Estimated by a model fitted to DFT

| compound | functional | remark | work of interfacial separation [J/m2] |
|---|---|---|---|
| Ni2In3(10-10)/Ca2AsI(0001) stack | estimated r2SCAN+rVV10 | this method failed a lab check: work of separation | 0.3 |
| ErMg(110)/Ca2Nb2O7(110) stack | estimated r2SCAN+rVV10 | this method failed a lab check: work of separation | 2.1 |
| PtIn2(110)/Hf2N2S(0001) stack | estimated r2SCAN+rVV10 | this method failed a lab check: work of separation | 1 |
| P4/mmm TiAlN2(001) [rock salt (100)] on Fd-3m LuIr2(110) | estimated r2SCAN+rVV10 | - | 3.3 |